Machine-learning estimates, not calculations

Task: estimate the ML-predicted r²SCAN+rVV10 result for ZrN(100) deposited on Sr2Sn(100) (remark: this method failed a lab check: work of separation).
Answer: work of separation 0.85 J m⁻²

Task: estimate the ML-predicted r²SCAN+rVV10 result for the baddeleyite-type HfO2(001)/Na(110) interface (remark: this method failed a lab check: a work of adhesion's change between two substrates).
Answer: work of separation 0.92 J m⁻²

Q: What does ML-predicted r²SCAN+rVV10 give for P4/mbm Hf3Si2(100) on Fd-3m C(110) (remark: this method failed a lab check: work of separation)?
A: The work of separation is 4.57 J m⁻².

Task: estimate the ML-predicted r²SCAN+rVV10 result for ScNi2(110) deposited on NbB(010).
Answer: work of separation 5.11 J m⁻²

Task: estimate the ML-predicted r²SCAN+rVV10 result for PtSn(10-11) deposited on Ag2GeS3(100) (remark: this method failed a lab check: work of separation).
Answer: work of separation 1.11 J m⁻²

Task: estimate the ML-predicted r²SCAN+rVV10 result for P4/nmm AcOBr(001) on 6H SiC(10-10).
Answer: work of separation 0.49 J m⁻²

Task: estimate the ML-predicted r²SCAN+rVV10 result for ZrB12(111) deposited on NbSb2(001).
Answer: work of separation 4.12 J m⁻²

Q: What does ML-predicted r²SCAN+rVV10 give for Ba3SiO5(001) deposited on tetragonal HfO2(001)?
A: The work of separation is 1.38 J m⁻².

Q: What does ML-predicted r²SCAN+rVV10 give for Fm-3m Cu(100) on Cmce LaOS(111) (remark: this method failed a lab check: work of separation)?
A: The work of separation is 1.16 J m⁻².

Q: What does ML-predicted r²SCAN+rVV10 give for ScAl3(111) deposited on TaS2(0001)?
A: The work of separation is 1.78 J m⁻².

Task: estimate the ML-predicted r²SCAN+rVV10 result for Rh(110) deposited on hexagonal C(0001).
Answer: work of separation 1.09 J m⁻²

Q: What does ML-predicted r²SCAN+rVV10 give for Cr(110) deposited on CuSe2(101)?
A: The work of separation is 3.56 J m⁻².

Task: estimate the ML-predicted r²SCAN+rVV10 result for Mo5Si3(101) deposited on YIr2(111).
Answer: work of separation 4.33 J m⁻²

Task: estimate the ML-predicted r²SCAN+rVV10 result for TaN(10-11) [P-62m] deposited on ZrS3(001) (remark: this method failed a lab check: work of separation).
Answer: work of separation 1.02 J m⁻²

Task: estimate the ML-predicted r²SCAN+rVV10 result for Ni2In3(0001) deposited on MoO3(100) (remark: this method failed a lab check: work of separation).
Answer: work of separation 0.84 J m⁻²

Task: estimate the ML-predicted r²SCAN+rVV10 result for LaH2(110) deposited on Cu15Si4(110).
Answer: work of separation 1.9 J m⁻²